Estimated by a model fitted to DFT

{"formula": "ZrSiO4", "case": "interstitial C in the -2 charge state, zircon-type", "xc": "ML-estimated r2SCAN", "hopping barrier for long-range diffusion [eV]": 1.33}
{"formula": "CdTe", "case": "Ca on the Cd site paired with a Cd vacancy in charge state -2, zinc-blende", "xc": "ML-HSE06", "long-range migration barrier [eV]": 1.32}
{"formula": "WS2", "sg": "P63/mmc", "case": "Cr_int [0], bulk 2H", "xc": "estimated r2SCAN", "diffusion barrier [eV]": 0.85}
{"formula": "GaAs", "case": "interstitial Fe atoms, q = +2, zinc-blende", "xc": "ML-estimated r2SCAN", "migration enthalpy [eV]": 0.55}
{"formula": "ZnTe", "sg": "F-43m", "case": "C hopping via vacancies, zinc-blende, on Te's site, paired with a vacancy of Te, charge +2", "xc": "ML-r2SCAN", "migration barrier [eV]": 1.58}
{"formula": "SiGe", "sg": "F-43m", "case": "Pd in interstitial configuration [+2], ordered zinc-blende", "xc": "ML-r2SCAN", "diffusion barrier [eV]": 0.64}
{"formula": "hexagonal La2O3", "case": "Sc_i with charge +1", "xc": "estimated r2SCAN", "rate-limiting migration barrier [eV]": 1.33}
{"formula": "SiC", "sg": "F-43m", "case": "La_Si–V_Si complex, q = 0, 3C", "xc": "ML-estimated r2SCAN", "diffusion barrier [eV]": 5.07}
{"formula": "AlAs", "sg": "F-43m", "case": "interstitial Zn atoms carrying total charge +2, zinc-blende", "xc": "ML-predicted r2SCAN", "diffusion barrier [eV]": 0.53}
{"formula": "Si", "sg": "Fd-3m", "case": "migration of interstitial Cl, diamond-cubic, charge -1", "xc": "ML-predicted r2SCAN", "migration energy [eV]": 1.2}
{"formula": "Ga2O3", "sg": "C2/m", "case": "arsenic hopping via vacancies, β-phase, on Ga's site, paired with a vacancy of Ga, charge -3", "xc": "estimated r2SCAN", "migration energy [eV]": 2.81}
{"formula": "BeO", "sg": "P63mc", "case": "substitutional P on the O sublattice diffusing with a O vacancy carrying total charge +1, wurtzite", "xc": "estimated r2SCAN", "energy barrier for diffusion (excluding formation) [eV]": 3.04}
{"formula": "InGaZnO4", "sg": "P2/m", "case": "diffusing Pt interstitials, q = 0, ordered crystalline", "xc": "surrogate r2SCAN", "hopping barrier for long-range diffusion [eV]": 1.26}
{"formula": "zinc-blende ZnSe", "case": "interstitially diffusing Au in charge state -1", "xc": "ML-predicted HSE06", "migration barrier [eV]": 0.79}
{"formula": "HfSiO4", "case": "0 state of N(O) diffusing via V(O), zircon-type", "xc": "estimated HSE06", "diffusion barrier [eV]": 3.38}
{"formula": "GeO2", "sg": "P42/mnm", "case": "Mn migration by the interstitial mechanism, rutile, charge +1", "xc": "estimated r2SCAN", "diffusion barrier [eV]": 0.75}
{"formula": "rock-salt MgO", "case": "Fe(i) with charge +1", "xc": "ML-HSE06", "migration enthalpy [eV]": 0.41}
{"formula": "InGaAs2", "sg": "P-4m2", "case": "F hopping via vacancies, ordered zinc-blende, on As's site, paired with a vacancy of As, charge -1", "xc": "estimated HSE06", "rate-limiting migration barrier [eV]": 2.42}
{"formula": "Y3Al5O12", "sg": "Ia-3d", "case": "Nb migration by the interstitial mechanism, garnet, charge +5", "xc": "ML-HSE06", "long-range migration barrier [eV]": 1.66}
{"formula": "HfO2", "case": "N(O) diffusing via V(O) in the -1 charge state, monoclinic", "xc": "ML-predicted r2SCAN", "migration barrier [eV]": 3.01}
{"formula": "ZnO", "sg": "P63mc", "case": "Ti_int^+2, wurtzite", "xc": "ML-estimated r2SCAN", "diffusion barrier [eV]": 1.09}
{"formula": "cuprite Cu2O", "case": "interstitial Pt atoms [0]", "xc": "ML-estimated r2SCAN", "hopping barrier for long-range diffusion [eV]": 0.77}
{"formula": "Al2O3", "sg": "C2/m", "case": "diffusing Ag interstitials with charge +2, θ-phase", "xc": "ML-r2SCAN", "energy barrier for diffusion (excluding formation) [eV]": 0.53}
{"formula": "TiSi2", "sg": "Fddd", "case": "migration of interstitial O, C54", "xc": "surrogate r2SCAN", "activation energy for migration [eV]": 1.07}
{"formula": "GaN", "case": "Ti(i) carrying total charge +4, wurtzite", "xc": "ML-predicted r2SCAN", "migration enthalpy [eV]": 1.68}
{"formula": "LiTaO3", "case": "+3 state of Ni on interstitial sites, rhombohedral", "xc": "ML-predicted HSE06", "diffusion barrier [eV]": 1.8}
{"formula": "InP", "sg": "F-43m", "case": "interstitial Ge carrying total charge +4, zinc-blende", "xc": "estimated r2SCAN", "diffusion barrier [eV]": 1.93}
{"formula": "GaSb", "case": "interstitial Mn atoms with charge 0, zinc-blende", "xc": "ML-predicted r2SCAN", "migration barrier [eV]": 0.35}
{"formula": "Ru", "sg": "P63/mmc", "case": "sodium hopping via vacancies, hcp, on Ru's site, paired with a vacancy of Ru", "xc": "ML-r2SCAN", "migration barrier [eV]": 2.45}
{"formula": "ZrO2", "sg": "P42/nmc", "case": "In_int^+3, tetragonal", "xc": "ML-r2SCAN", "migration energy [eV]": 2.1}
{"formula": "YOF", "sg": "R-3m", "case": "interstitial I diffusion, rhombohedral, charge -1", "xc": "ML-HSE06", "migration energy [eV]": 1.33}
{"formula": "rutile TiO2", "case": "Cu_int in charge state +3", "xc": "surrogate r2SCAN", "migration barrier [eV]": 0.44}